Machine-learning estimates, not calculations

| formula | functional | remark | work of separation [J/m²] |
|---|---|---|---|
| rock-salt ErAs(100) covered by tetragonal FePt(001) | estimated r2SCAN+rVV10 | - | 2.61 |
| cubic SrTiO<sub>3</sub>(110) covered by rutile IrO<sub>2</sub>(110) | estimated r2SCAN+rVV10 | this method failed a lab check: work of separation | 1.36 |
| F-43m ZnTe(110) on Pnnm RuP2(101) | estimated r2SCAN+rVV10 | - | 0.95 |
| fcc Al(110) covered by tetragonal Sn(110) | estimated r2SCAN+rVV10 | - | 1.53 |
| Pbcn W2C(010) on P63/mmc Zr(10-10) | estimated r2SCAN+rVV10 | - | 5.35 |
| C15 ScNi<sub>2</sub>(111) covered by cubic NbO(100) | estimated r2SCAN+rVV10 | - | 3.91 |
| tetragonal CoPt(100) covered by α-Ga(111) | estimated r2SCAN+rVV10 | - | 3.78 |
| orthorhombic RuP<sub>2</sub>(101) covered by NiAs-type RhTe(10-10) | estimated r2SCAN+rVV10 | this method failed a lab check: work of separation | 1.46 |